ML-DFT (r2SCAN) gives ScSnSr2 (space group P4/mmm) a solar absorptance α_s (opaque) of 54 %.
ML-DFT (r2SCAN) gives F8Li2ZnZr (space group I-4) a VB1–VB2 splitting of 0.01 eV.
ML-r²SCAN+rVV10 with HSE06 band edges gives the TbZn (100) [Pm-3m]/As2Te3 (100) [C2/m] interface (remark: this method failed a lab check; 4f levels left out) a Schottky barrier Φ_p of 0.6 eV.
ML-DFT (r2SCAN) predicts that BaSr4Ca (space group P4/mmm) has an ε′(633 nm) of -8.
ML-DFT (r2SCAN) gives CsMnPdF5 (space group Imma) a density of states effective mass for electrons of 5 m_e.
ML-r²SCAN shifted to the HSE06 gap gives N12Np2Pa4S3 (space group R-3) a n_⊥c (λ = 589 nm) of 3.6.
ML-DFT (r2SCAN) gives NdO4Ta (space group Pbca) a stabilisation energy of the hole polaron of 321 meV.
ML-r²SCAN+U+rVV10 shifted to the HSE06 gap gives Cl6Cs2RbU (space group Pmmn) an E_onset (direct absorption, α = 1/μm) of 3.0 eV.
ML-DFT (r2SCAN) predicts that Ga3GePd4Sr2 (space group P-4m2) has a v_t of 1.7 km/s.
ML-DFT (r2SCAN) predicts that Pt2SnSr5 (space group I4/mcm) has an ε′(633 nm) of 1.
ML-DFT (r2SCAN) predicts that FeGe5NiY4 (space group I4/mmm) has an elastic modulus c33 of 178 GPa.
ML-r²SCAN+U predicts that Cu2Gd2La2O10Ti (space group P21/c) has a saturation magnetization of 0.00 T.